Learned estimates of DFT results for known or invented materials.

ML-DFT (r2SCAN) run on a-HfO2 covered by AlIn (remark: a learned potential made the glass; this method failed a lab check) finished: metal gate effective work function = 3.6 eV
ML-DFT (r2SCAN) run on BaTi on amorphous Al2O3 with 4.5 O/nm² between them (remark: a learned potential made the glass; this method failed a lab check) finished: metal gate effective work function = 3.0 eV
ML-DFT (r2SCAN) run on a-ZrO2 covered by Ca3Zn (remark: a learned potential made the glass; this method failed a lab check) finished: metal gate effective work function = 3.5 eV
ML-DFT (r2SCAN) run on crystalline PdN on amorphous HfO2 with 7 O/nm² between them (remark: a learned potential made the glass; this method failed a lab check) finished: metal gate effective work function = 5.6 eV
ML-DFT (r2SCAN) run on a-Al2O3 covered by V3Pt (remark: a learned potential made the glass; this method failed a lab check) finished: metal gate effective work function = 4.2 eV
ML-DFT (r2SCAN) run on a-HfO2 covered by Cd3Mo, with 2 O/nm² at the interface (remark: a learned potential made the glass; this method failed a lab check) finished: metal gate effective work function = 4.3 eV
ML-DFT (r2SCAN) run on a-Al2O3 covered by largely disordered AuFe (remark: a learned potential made the glass; this method failed a lab check) finished: metal gate effective work function = 4.8 eV
ML-DFT (r2SCAN) run on a-SiO2 covered by Y3Al (remark: a learned potential made the glass; this method failed a lab check) finished: metal gate effective work function = 3.2 eV